# Surrogate-model predictions for possibly hypothetical materials (not simulated directly)

Formula	Method	Remark	Electron barrier from the first layer into the second [eV]
junction between HgxCd1−xTe (x = 0.5625) and CdTe on a (001) CdTe substrate	ML-HSE06 + SOC	this method failed a lab check	0.7
junction between AlSb and GaAs1−xSbx (x = 0.8125) on a (110) Ge substrate	ML-HSE06 + SOC	this method failed a lab check	0.3
junction between In0.125Al0.125Ga0.75As0.125P0.875 and AlAs1−xSbx (x = 0.25) on a (001) GaP substrate	ML-HSE06 + SOC	this method failed a lab check	-0.6
In0.0625Al0.6875Ga0.25As/Al0.9375Ga0.0625As0.25P0.75 on Ge(110)	ML-HSE06 + SOC	this method failed a lab check	-0.3
Ge/Al0.875Ga0.125As0.625Sb0.375 on InP0.875Sb0.125(001)	ML-HSE06 + SOC	this method failed a lab check	0.6
junction between In0.0625Ga0.9375P0.75Sb0.25 and Al0.625Ga0.375As0.375Sb0.625 on a (001) InAs substrate	ML-HSE06 + SOC	this method failed a lab check	0.7
junction between Zn0.375Mg0.625Se0.375Te0.625 and In0.875Ga0.125As0.75P0.25 on a (001) InAs substrate	ML-HSE06 + SOC	this method failed a lab check	-1.3
ZnSe/In0.875Al0.125P on GaP0.5Sb0.5(001)	ML-HSE06 + SOC	this method failed a lab check	-0.1
junction between In0.25Al0.1875Ga0.5625As and AlxGa1−xAs (x = 0.375) on a (001) GaAs substrate	ML-HSE06 + SOC	this method failed a lab check	0.3
junction between In0.375Ga0.625As0.75P0.25 and In0.3125Al0.5Ga0.1875As on a (001) GaAs substrate	ML-HSE06 + SOC	this method failed a lab check	0.4
Al0.0625Ga0.9375N/Cd0.1875Zn0.8125O on GaN(0001)	ML-HSE06 + SOC	this method failed a lab check	-0.9
junction between InxGa1−xAs (x = 0.625) and InxGa1−xAs (x = 0.3125) on a (001) In0.125Ga0.875As substrate	ML-HSE06 + SOC	this method failed a lab check	0.2